Machine-learning estimates, not calculations

Ti-terminated Ti₅Si₃(101̄1) with a CuAu(101) overlayer
functional: ML-predicted r2SCAN+rVV10
remark: this method has passed no lab check, and failed one on pairs that react
work of separation: 3.29 J/m²

cubic AuZn(111) covered by rhombohedral PtTe(0001)
functional: ML-predicted r2SCAN+rVV10
work of separation: 1.09 J/m²

rhombohedral RbTmO₂(0001) covered by TiO₂(100) [P4₂/mnm]
functional: ML-predicted r2SCAN+rVV10
work of separation: 0.43 J/m²

P6/mmm YGa2(0001) on Im-3m Li(111)
functional: ML-predicted r2SCAN+rVV10
work of separation: 1.93 J/m²

C2/m Pt3Si(10-1) on Cmcm YGe(001)
functional: ML-predicted r2SCAN+rVV10
work of separation: 3.23 J/m²

WC-type ZrTe(101̄1) covered by D019 Ti₃Al(0001)
functional: ML-predicted r2SCAN+rVV10
work of separation: 3.03 J/m²

cubic InP(111)A covered by rhombohedral Ti₅Al₂C₃(0001)
functional: ML-predicted r2SCAN+rVV10
remark: this method failed a lab check: work of separation
work of separation: 3.33 J/m²

hexagonal PtSb(101̄0) covered by tetragonal Fe₂B(101)
functional: ML-predicted r2SCAN+rVV10
work of separation: 2.13 J/m²

Fm-3m NbC(100) on P-3m1 HfS2(0001)
functional: ML-predicted r2SCAN+rVV10
remark: this method failed a lab check: work of separation
work of separation: 0.87 J/m²

P41212 Ti5Si4(101) on Pm-3m Ca3PN(110)
functional: ML-predicted r2SCAN+rVV10
remark: this method failed a lab check: work of separation
work of separation: 1.7 J/m²

rhombohedral perovskite LaCuO₃(112̄0) covered by orthorhombic ZrGe₂(010)
functional: ML-predicted r2SCAN+rVV10
work of separation: 4.42 J/m²

Fm-3m Ag(100) on I-4 Cu2ZnSnSe4(100)
functional: ML-predicted r2SCAN+rVV10
remark: this method failed a lab check: work of separation
work of separation: 1.27 J/m²

cubic CdTe(100) covered by CsCl-type HoRh(110)
functional: ML-predicted r2SCAN+rVV10
remark: this method failed a lab check: work of separation
work of separation: 1.63 J/m²

B2 LiTl(110) covered by body-centered cubic Li(100)
functional: ML-predicted r2SCAN+rVV10
work of separation: 1.13 J/m²

TiSi₂(111) [Fddd] covered by hexagonal TaB₂(101̄2)
functional: ML-predicted r2SCAN+rVV10
work of separation: 3.11 J/m²

tetragonal Cr₅B₃(101) covered by tetragonal Hf₂Si(211)
functional: ML-predicted r2SCAN+rVV10
work of separation: 5.05 J/m²